# Values estimated by a neural network for known or invented materials (not simulated directly)

YTiS3 (Pnma) by ML-PBEsol+U -> static dielectric constant ε0 23.4
LaScTe3 (R3m) by ML-r2SCAN and r2SCAN+rVV10 -> static dielectric constant ε0 20.7
Ga2SeTe2 (I4_1md) by ML-r2SCAN and r2SCAN+rVV10 -> static dielectric constant ε0 9.0
K2HgO2 (I4/mmm) by ML-r2SCAN -> static dielectric constant ε0 5.94
RbUOsO6 (P2_1) by ML-r2SCAN -> static dielectric constant ε0 18.8
Zn2Fe3(SeO4)6 (P1) by ML-r2SCAN+U and HSE06 -> static dielectric constant ε0 9.2
NaYGeWO6 (P2_1) by ML-r2SCAN+U and HSE06 -> static dielectric constant ε0 19.9
RbAuUTeSe2 (Cmcm) by ML-r2SCAN+rVV10 and PBEsol -> static dielectric constant ε0 14.7
Sr4TiN4 (P-1) by ML-r2SCAN -> static dielectric constant ε0 17.9
Li3Al3SiTe4Se4 (P-1) by ML-r2SCAN and r2SCAN+rVV10 -> static dielectric constant ε0 7.6
Mg2PO2(NO4) (Cmcm) by ML-r2SCAN -> static dielectric constant ε0 6.20
Rb2ZnF6 (P2_1/c) by ML-PBEsol+U -> static dielectric constant ε0 6.6
Ca6ZrMoSe9S (P63mc) by ML-r2SCAN and r2SCAN+rVV10 -> static dielectric constant ε0 17.7
double perovskite Sr2DyTaO6 by ML-r2SCAN and HSE06 -> static dielectric constant ε0 27.1
Ca2ScNbO6 (C2/m) by ML-r2SCAN+U, with HSE06's ε∞ -> static dielectric constant ε0 42.2
BaTiV2O8 (P-3m1) by ML-r2SCAN -> static dielectric constant ε0 23.1